Estimated by a model fitted to DFT

P-43m Cu3TaSe4(110) on Pnma LaRhO3(001); ML-predicted r2SCAN+rVV10; work of separation: 1.4 J m⁻²